According to ML-r2SCAN, Pd3SbAs (space group C2/m, #12) has a daylight transmission at 10 nm thickness of 25 %. According to ML-r2SCAN, ScGeTe3 (space group P-31m) has a modulus of elasticity in tension of 33 GPa. According to ML-r2SCAN, TiMnPtGa (space group F-43m, #216) has a modulus of hydrostatic compression of 154 GPa. According to ML-r2SCAN, LaCu9Al4 (space group I4/mcm, #140) has an imaginary permittivity ε″ at 633 nm of 14. At the ML-r2SCAN level, Hf3Ru4Ga (space group R-3m) shows a minimum unscreened plasma frequency of 3.8 eV. At the ML-r2SCAN+U level, Mn2Ti3O8 (space group C2/m, #12) shows a F_vib(100 K) of 66 meV atom⁻¹. According to ML-r2SCAN+rVV10, SrGeAs2 (space group I-42d, #122) has an effective mass of electrons in the (001) plane of 0.5 m_e. According to ML-HSE06, NiGaAlO4 (space group P4122) has an electronic polarizability of 7 Å³ per formula unit. According to ML-r2SCAN+rVV10, Sr2GaGeN (space group P21/m) (at 300 K) has a median free path of the heat carriers of 32 nm. According to ML-r2SCAN+rVV10, Ba3SnO (space group Pm-3m) has a modulus of elasticity in tension of 74 GPa. At the ML-r2SCAN+U level, BaSr2MnO5 (space group I4/mcm) shows a hole eff. mass (ab plane) of 5 m_e. According to ML-r2SCAN+rVV10, B16H11BrNClO4 (space group Pc, #7) has a volumetric mass density of 1.7 g/cm³. According to ML-r2SCAN shifted to the HSE06 gap with spin–orbit coupling, RbSc3Te5 (space group C2/m, #12) has an ideal solar cell efficiency for a 0.5 μm thick absorber with direct absorption only of 13 %. At the ML-r2SCAN level, RbCdNi2(BO3)2F (space group P-31c, #163) shows a polaron-renormalized electron effective mass of 1.0 m_e. At the ML-r2SCAN+U level, V5Cr2Co5O24 (space group P-1, #2) shows a saturation magnetisation μ_0M_s of 0.09 T. According to ML-r2SCAN, Zr6Mn2Pt (space group Immm, #71) has a solar absorptance of an opaque sample of 39 %.